# A fitted model's guesses (not first-principles results)

We ran ML-HSE06 on Ga2BiTe [P-3m1, trigonal] and found that its estimated bandgap energy is 0.15 eV.
We ran ML-r2SCAN on a stack with a mixed oxide of gadolinium (50%) and calcium (50%) between amorphous SiO2 and amorphous HfO2 (remark: a learned potential made the glass; this method failed a lab check; the HfO2 is largely crystalline) and found that its threshold voltage shift ΔV_th is -0.698 V.
When glassy LaNiGe (atomic ratio La:Ni:Ge = 46:27:27) is calculated with ML-r2SCAN (remark: a learned potential made the glass), the formation energy per atom is -0.54 eV atom⁻¹.
When bilayer TaOS2 is calculated with ML-r²SCAN+rVV10 (remark: this method failed a lab check), the W_sep is 0.315 J/m2.